These calculated values have been blurred a little, so none is exact

{"formula": "HfO2", "sg": "Pca21", "case": "nearest-neighbor pair of N substituting for O and C in place of one O atom", "xc": "approximate HSE06", "binding energy (attraction positive) for C_O(+1) + N_O(-1) → C_O–N_O(0) [eV]": 1.5}
{"formula": "α-Al2O3", "sg": "R-3c", "case": "Mg_Al-N_O complex", "xc": "approximate HSE06", "remark": "Mg_Al–N_O(+4) can rearrange into a lower defect; Mg_Al–N_O(+4) may not be converged", "defect-pair binding energy for Mg_Al(+1) + N_O(+3) → Mg_Al–N_O(+4) [eV]": 2.19}
{"formula": "alpha-quartz SiO2", "sg": "P3221", "case": "C_Si substitution paired with a Na atom at an interstitial site", "xc": "approximate HSE06", "remark": "C_Si–Na_i can rearrange into a lower defect", "pair binding energy (C_Si(+1) + Na_i(+1) → C_Si–Na_i(+2)) [eV]": -0.74}
{"formula": "β-Ga2O3", "case": "Ca_Ga-In_Ga complex", "xc": "approximate HSE06", "energy released by the reaction Ca_Ga(+1) + In_Ga(0) → Ca_Ga–In_Ga(+1) [eV]": -0.27}
{"formula": "4H-SiC", "case": "complex of Al on the Si site and interstitial O", "xc": "approximate HSE06", "binding energy associated with Al_Si(-1) + O_i(+1) → Al_Si–O_i(0) [eV]": 1.58}
{"formula": "wurtzite AlN", "sg": "P63mc", "case": "nearest-neighbor pair of a N_i interstitial and O replacing a N atom", "xc": "approximate HSE06", "remark": "O_N–N_i(-2) has rearranged away from the named sites", "fixed-charge binding energy (q = -2) [eV]": 4.66}
{"formula": "monoclinic ZrO2", "case": "Y-on-Zr substitution paired with the F interstitial at nearest-neighbour distance", "xc": "approximate HSE06", "remark": "Y_Zr–F_i can rearrange into a lower defect; F_i can rearrange into a lower defect", "binding energy of the -2 complex [eV]": 0.25}
{"formula": "hexagonal GaN", "case": "F on N's site next to O on N's site", "xc": "approximate HSE06", "binding energy with pair and constituents neutral [eV]": 0.06}